Rough figures, taken from calculations and perturbed at random

approximate HSE06 predicts that the titanium–fluorine complex (Ti_Hf–F_O) in polar orthorhombic hafnium oxide (Pca21) has an association energy (neutral pair from neutral constituents, positive means attraction) of 3.09 eV.

approximate HSE06 predicts that the magnesium–germanium complex (Mg_Al–Ge_Al) in alpha-alumina has a (0/+) thermodynamic transition level above the valence band edge of 0.54 eV.